According to ML-DFT-r2SCAN, ScNb6Si5 [R-3m] has a daylight through a 10 nm film of 22 %.

At the ML-DFT-r2SCAN level, Ba3Al2Zn4Ga3 [P-4m2] shows a daylight through a 10 nm film of 23 %.

At the ML-DFT-r2SCAN level, Sc6AgGe5 [Cmmm] shows a daylight through a 10 nm film of 25 %.

According to ML-DFT-r2SCAN, Ca2Pt3GaSi4 [P-4m2] has a daylight through a 10 nm film of 37 %.